Estimates, from a fitted model

For each compound: ML-estimated resistivity [μΩ cm]; ML-estimated Debye temperature Θ_D [K]; ML-estimated linear expansion coefficient [10⁻⁶ K⁻¹]
CoCeMnGe 130 300 13.2
PrPd2B2C 90 380 9.2
CeZn0.86As3.14Pt 150 260 12.7
YGe2 58 280 14.4
CeCuSb3 130 210 14.0
Ca3Rh 32 230 20.1
Er(RuGe)2 49 290 10.5
Ag0.6Na0.4Re2O6 73 390 6.5
PrB2Ni2Sn 50 400 10.5
Al2Ni (Fm-3m, #225) 7.8 490 11.6
ScBe5 13 940 10.2
LaPtIn3.77Zn0.23 36 210 15.6
Eu5YPb3 (P63/mcm) 220 160 18.7
Y13Si4 190 290 10.5
CeYb3C3 (P6_3/mmc, #194) 120 230 10.7
Zr0.12Pt0.88 (Fm-3m, #225) 21 270 8.6
AgSe3Rh 310 190 10.6
YbCdAu4 28 170 16.2
Hf2SN 36 410 7.9
Mo0.4V1.6GeC 43 490 9.2
Er(CuGe)2 23 330 14.3
Eu2HfCo10Pd3 56 310 12.2
Eu3SnFe2 220 190 20.4
Ir3Ga 71 260 8.8
IrC12 39 730 3.9
Bi7Mo3 210 160 14.6
Ti2BS 46 650 8.7
Ca2CeFe2Ge3 210 290 14.9
Ca2F 17 340 24.8
Al9Fe2 69 510 15.1
TaPdNb5 (Cmcm, #63) 38 290 7.6
V2AgS4 618 270 11.3